The numbers that follow are not calculations or measurements: all are machine-learned estimates of what the specified method would give. Some random noise has been added.

Within surrogate r2SCAN+rVV10, the relaxed film-substrate work of separation for TiN (001) deposited over a sheet density of 4.9e14 boron atoms per cm² on TaN-terminated Ta₂N (1̄21̄1) (remark: this method has passed no lab check, and failed one on pairs that react) comes to 2.51 J m-2.
If surrogate r2SCAN+rVV10 is used for an interface holding 4.0 atoms/nm² of sulfur between Au (001) and rutile-type GeO₂ (100) (remark: this method failed a lab check: a work of adhesion's change between two substrates), the resulting relaxed adhesion energy (work per area to split the interface, minimized over which surface keeps the impurity) is 0.45 J m-2.
In the case of Cu (111) on LaScO₃ (100) with titanium at an areal density of 5.8 nm^-2 where the two meet (remark: not checked against measurements), the relaxed adhesion energy (work per area to split the interface, minimized over which surface keeps the impurity) from surrogate r2SCAN is 1.6 J m-2.
Method: surrogate r2SCAN+rVV10; property: relaxed separation work; structure: the interface between Pd (001) and corundum-type Al₂O₃ (112̄0) containing 5.6 chlorine atoms per square nanometre (remark: this method failed a lab check: a work of adhesion's change between two substrates); value: 0.38 J m-2.
For Sn (100) on HfSi₂ (111) with 3.5e14 atoms/cm² of sulfur where the two meet (remark: not checked against measurements), surrogate r2SCAN gives the relaxed interfacial work of separation as about 0.2 J m-2.
Entry for an interface holding oxygen at an areal density of 3.5 nm^-2 between Ag (001) and TaSi₂ (112̄1) (remark: this method has passed no lab check, and failed one on pairs that react): surrogate r2SCAN+rVV10 relaxed separation energy per unit area = 1.4 J m-2.
The relaxed separation work (lower of the values for leaving the impurity on the film or on the substrate) for the RuAl (110)-on-CaF₂ (110) interface carrying a sheet density of 7.2e14 chlorine atoms per cm² (remark: not checked against measurements), according to surrogate r2SCAN, is 0.1 J m-2.
This section concerns Bi (0001) on Al-terminated V₂AlC (0001) with 9.6 atoms/nm² of boron trapped beneath the film (remark: not checked against measurements), whose work of separation after relaxation in surrogate r2SCAN is 0.19 J m-2.
With surrogate r2SCAN, the relaxed separation energy per unit area for RuAl (110)/SrHfO₃ (001) with 0.38 ML of zirconium between film and substrate (remark: not checked against measurements) is 1.4 J m-2.
[surrogate r2SCAN+rVV10] The relaxed work of separation for the Pt (111)/α-cristobalite-type SiO₂ (001) boundary decorated with 6.3 chlorine atoms per square nanometre (remark: this method failed a lab check: a work of adhesion's change between two substrates) is 1.0 J m-2.
For reference, the surrogate r2SCAN+rVV10 interfacial work of separation for CoAl (110) in contact with TiC (001) across an interface containing 7.1 atoms of carbon per square nanometre (remark: this method has passed no lab check, and failed one on pairs that react) is 4.1 J m-2.
The entry for Tl (0001) on KBr (001) with carbon at a dose of 7.0e14 cm^-2 trapped beneath the film (remark: this method failed a lab check: a work of adhesion's change between two substrates) records the surrogate r2SCAN+rVV10 relaxed separation work as about 0.14 J m-2.
